Estimates for ideal, clean interfaces

## P42/mnm TaO2(100) on I4/mcm Ba3SiO5(110)
surrogate r²SCAN+rVV10 results
remark: this method failed a lab check: work of separation
work of separation W_sep: 1.92 J/m²

## 4H SiC (0001)A with a CoSi (111) overlayer
surrogate r²SCAN+rVV10 results
remark: this method failed a lab check: work of separation
work of separation W_sep: 5.15 J/m²